Surrogate-model predictions for known or invented materials

formula, symmetry, method, estimated band gap [eV]
triclinic ZnBe7Si8As4Sb12, "P1, no. 1", ML-HSE06, 1.02